Values estimated by a neural network.

ML-r2SCAN predicts that RaSr2Sn2O7 (I4/mmm) has an optical permittivity ε_opt of 3.90.